Surrogate-model predictions (not simulated directly)

At the ML-r²SCAN level, SrRhPdSb₂ [No. 129] shows a formation energy from the elements of -0.83 eV per atom. According to ML-r²SCAN, NaBe₄PO₇ [No. 186] has a formation energy from the elements of -2.74 eV per atom. At the ML-r²SCAN level, Mg₄BeAl₆Si₁₂B₃ [No. 189] shows a formation energy from the elements of 0.04 eV per atom. At the ML-r²SCAN level, Sc5IrAu4 [P4/mmm] shows a formation energy from the elements of -0.90 eV per atom.